Estimated by a model fitted to DFT

Compound  Method  Work of separation [J m-2]
KI (100) grown on RbH (100)  ML-predicted r2SCAN+rVV10  0.18